A fitted model's guesses for materials that may not exist.

Br on Se's site in Li3LaSe3 in R-3 (in the growth that favours it most) was studied in ML-r²SCAN+rVV10 with HSE06 band edges (remark: further charges may be stable), where its formation energy with Fermi level in mid gap equals -0.38 eV. Within ML-r²SCAN with HSE06 band edges, interstitial H in Cu2GeS3 in Cc (in the growth that favours it most) (remark: further charges may be stable) is found to have a formation energy with Fermi level in mid gap of 1.68 eV. Within ML-r²SCAN with HSE06 band edges, a H interstitial in Mg5ZnO6 in C2/m, no. 12 (at the defect's most favorable μ limit) (remark: further charges may be stable) is found to have a formation energy with Fermi level in mid gap of 2.09 eV. Within ML-r²SCAN with HSE06 band edges, Fe at the Ir position in BaIrO2Cl in Cmcm, no. 63 (at the defect's most favorable μ limit) (remark: further charges may be stable) is found to have a formation energy with Fermi level in mid gap of 0.23 eV. Cl at the O position in Ge3O4 in P4_2/mbc, no. 135 (at the defect's most favorable μ limit) was studied in ML-r²SCAN with HSE06 band edges (remark: further charges may be stable), where its formation energy with Fermi level in mid gap equals 2.21 eV. Within ML-r²SCAN with HSE06 band edges, Sn on In's site in ZnInGaO4 in R3m (in the growth that favours it most) (remark: further charges may be stable) is found to have a formation energy with Fermi level in mid gap of -1.30 eV. Within ML-r²SCAN with HSE06 band edges, the O vacancy in Ba7Ti(GdO3)6 in R-3, no. 148 (at the defect's most favorable μ limit) (remark: further charges may be stable) is found to have a formation energy with Fermi level in mid gap of -1.57 eV. Within ML-r²SCAN+rVV10 with HSE06 band edges, F at the S position in Mg4TeS2O in P2_1/c, no. 14 (at the defect's most favorable μ limit) (remark: further charges may be stable) is found to have a formation energy with Fermi level in mid gap of 0.67 eV. Within ML-r²SCAN with HSE06 band edges, the Ti vacancy in Y4Ti3O12 in Pc, no. 7 (at the defect's most favorable μ limit) (remark: further charges may be stable) is found to have a formation energy with Fermi level in mid gap of 3.28 eV. Li at the Sr position in SrCu2GeS4 in P3_221, no. 154 (at the defect's most favorable μ limit) was studied in ML-r²SCAN with HSE06 band edges (remark: further charges may be stable), where its formation energy with Fermi level in mid gap equals 0.50 eV. F on S's site in KPbPS4 in Pnma (in the growth that favours it most) was studied in ML-r²SCAN with HSE06 band edges (remark: further charges may be stable), where its formation energy with Fermi level in mid gap equals 0.73 eV. Within ML-r²SCAN with HSE06 band edges, P at the N position in C12H10N2S2 in P2_1, no. 4 (at the defect's most favorable μ limit) (remark: further charges may be stable) is found to have a formation energy with Fermi level in mid gap of 1.90 eV. W vacancy in Tl6WO12 in R-3 (in the growth that favours it most) was studied in ML-r²SCAN with HSE06 band edges (remark: further charges may be stable), where its formation energy with Fermi level in mid gap equals 5.96 eV. Within ML-r²SCAN with HSE06 band edges, the Po vacancy in B16PoSe15 in Cm, no. 8 (at the defect's most favorable μ limit) (remark: further charges may be stable) is found to have a formation energy with Fermi level in mid gap of 2.17 eV. Interstitial Br in yttrium tribromide in Pnma, no. 62 (at the defect's most favorable μ limit) was studied in ML-r²SCAN with HSE06 band edges (remark: further charges may be stable), where its formation energy with Fermi level in mid gap equals 2.10 eV. Mo at the vanadium position in aluminium orthovanadate in I-4, no. 82 (at the defect's most favorable μ limit) was studied in ML-r²SCAN with HSE06 band edges (remark: further charges may be stable), where its formation energy with Fermi level in mid gap equals 0.41 eV. Within ML-r²SCAN with HSE06 band edges, Cl at the O position in dysprosium orthoarsenate in I4_1/acd, no. 142 (at the defect's most favorable μ limit) (remark: further charges may be stable) is found to have a formation energy with Fermi level in mid gap of 2.38 eV. Within ML-r²SCAN with HSE06 band edges, Be on the Ag site in Ag2BeSiS4 in Pmn2_1, no. 31 (at the defect's most favorable μ limit) (remark: further charges may be stable) is found to have a formation energy with Fermi level in mid gap of 1.34 eV. Interstitial Gd in GdSc3O6 in Pc, no. 7 (at the defect's most favorable μ limit) was studied in ML-r²SCAN with HSE06 band edges (remark: further charges may be stable), where its formation energy with Fermi level in mid gap equals 1.36 eV. Within ML-r²SCAN with HSE06 band edges, F at the O position in tricalcium tungstate in R-3, no. 148 (at the defect's most favorable μ limit) (remark: further charges may be stable) is found to have a formation energy with Fermi level in mid gap of -0.58 eV. A H interstitial in Sr4P2Te in Fd-3m, no. 227 (at the defect's most favorable μ limit) was studied in ML-r²SCAN with HSE06 band edges (remark: further charges may be stable), where its formation energy with Fermi level in mid gap equals 0.97 eV. Al at the Ti position in magnesium dititanate in P-1, no. 2 (at the defect's most favorable μ limit) was studied in ML-r²SCAN with HSE06 band edges (remark: further charges may be stable), where its formation energy with Fermi level in mid gap equals 0.64 eV. Within ML-r²SCAN with HSE06 band edges, B on the Ba site in BaZn2(BO3)2 in P-1, no. 2 (at the defect's most favorable μ limit) (remark: further charges may be stable) is found to have a formation energy with Fermi level in mid gap of 2.59 eV. P at the As position in PtSi3As2 in P1, no. 1 (at the defect's most favorable μ limit) was studied in ML-r²SCAN with HSE06 band edges (remark: further charges may be stable), where its formation energy with Fermi level in mid gap equals 0.03 eV.